Surrogate-model predictions (not simulated directly):

Q: What does ML-r²SCAN+rVV10 give for a film of Co (0001) on ZnO (10−10) (remark: this method failed a lab check)?
A: The work of separation is 1.82 J/m².

Task: estimate the ML-r²SCAN+rVV10 result for a film of CoAl (110) on CaO (001) (remark: this method failed a lab check).
Answer: work of separation 0.88 J/m²

Task: estimate the ML-r²SCAN+rVV10 result for Be(0001) on N-ended TaN(10−12) (tungsten carbide structure) (remark: this method failed a lab check).
Answer: work of separation 2.20 J/m²

Q: What does ML-r²SCAN+rVV10 give for a film of Na (110) on AlN (11−20) (remark: this method failed a lab check)?
A: The work of separation is 0.71 J/m².

Q: What does ML-r²SCAN+rVV10 give for a film of La (111) on YVO4 (100) (remark: this method failed a lab check)?
A: The work of separation is 1.61 J/m².

Q: What does ML-r²SCAN+rVV10 give for a film of Co (0001) on Ti-ended TiB2 (0001) (remark: this method failed a lab check)?
A: The work of separation is 5.24 J/m².

Q: What does ML-r²SCAN+rVV10 give for a film of Au (111) on BaO (110) (remark: this method failed a lab check)?
A: The work of separation is 0.97 J/m².

Task: estimate the ML-r²SCAN+rVV10 result for Ni(001) on CaZrO3(001) (orthorhombic perovskite structure) (remark: this method failed a lab check).
Answer: work of separation 1.74 J/m²

Task: estimate the ML-r²SCAN+rVV10 result for a film of Na (110) on Nb2O5 (111) (remark: this method failed a lab check).
Answer: work of separation 1.24 J/m²

Task: estimate the ML-r²SCAN+rVV10 result for a film of Ru (0001) on Ti-ended Ti3AlC2 (0001) (remark: this method failed a lab check).
Answer: work of separation 5.64 J/m²

Q: What does ML-r²SCAN+rVV10 give for a film of Ru (0001) on MgB-ended MgB2 (10−14) (remark: this method failed a lab check)?
A: The work of separation is 3.55 J/m².

Task: estimate the ML-r²SCAN+rVV10 result for a film of Hf (0001) on PbF2 (110) (remark: this method failed a lab check).
Answer: work of separation 2.60 J/m²